Estimates from a network trained on simulations for materials that may not exist (not simulated directly).

Calculations on the (110) Hf6CN2 surface [P42/mnm] with ML-r²SCAN yield an E_vac − E_F of 3.55 eV.